Rough figures, taken from calculations and perturbed at random

| formula | symmetry | case | functional | remark | complex binding energy for (Al_{Hf}–Si_{Hf})[+1] from Al_{Hf}[0] + Si_{Hf}[+1] (energy cost of separating the pair) [eV] |
|---|---|---|---|---|---|
| monoclinic HfO₂ | #14 | pair made of a Si dopant on a Hf site and an Al dopant on a Hf site (Si_{Hf}–Al_{Hf}) | approximate DFT-HSE06 | the host may rearrange around Al_Hf–Si_Hf(+1) | 0.74 |